Machine-learning estimates, not calculations

At the ML-r²SCAN+rVV10 level, P21/m ZrTe3(001) on Fm-3m Cu(111) shows a work of interfacial separation of 1.21 J/m^2. According to ML-r²SCAN+rVV10, C2/m CuAl(10-1) on Fm-3m ErAs(100) has a work of interfacial separation of 1.68 J/m^2. According to ML-r²SCAN+rVV10, tetragonal Sn(100) deposited on tetragonal Bi2O2Se(112) (remark: this method failed a lab check: work of separation) has a work of interfacial separation of 0.62 J/m^2. At the ML-r²SCAN+rVV10 level, L12 Ni3Si(100) deposited on trigonal NiTe2(0001) shows a work of interfacial separation of 2.6 J/m^2.